Note: every value here is a machine-learned estimate of the named method's result; none was calculated or measured. Some random noise has been added.

Property: bulk-to-interface transfer energy (dopant energy at the best interface site minus that in the semiconductor); system: the V3Ge (relaxed from COD 1538974)/Si(001) heterointerface hosting one N atom in place of a host Si atom (remark: an idealized interface); ML-r2SCAN value: -3.46 eV.
We report the ML-r2SCAN bulk-to-interface transfer energy (dopant energy at the best interface site minus that in the semiconductor) for a single S interstitial at the interface that Si(001) forms with Re (remark: an idealized interface) as -1.7 eV.
Estimated solute segregation energy (energy with the dopant at its preferred interface site less that with it in the semiconductor) for a substitutional S atom located at the Si(110)/WNi4 (relaxed from COD 1523560) boundary (remark: an idealized interface) (ML-r2SCAN): -2.4 eV.
The ML-r2SCAN interfacial segregation energy for an interface between CoSi2 (fluorite type) and Si(111) containing the Sn_Si substitutional defect (remark: an idealized interface) is -0.34 eV.
In the case of P on the Si sublattice at the interface that SiGe(110) forms with TaSi2 (CrSi2 type) (remark: an idealized interface), the minimum segregation energy (interface minus semiconductor interior, at the most favourable site) from ML-r2SCAN is about -1.01 eV.
At the ML-r2SCAN level, the segregation energy (energy change on moving the dopant from inside the semiconductor to its most stable interface site) for the Ga_Si substitutional defect at the interface between Sr5Si3 and SiGe(001) (remark: an idealized interface) is -0.89 eV.
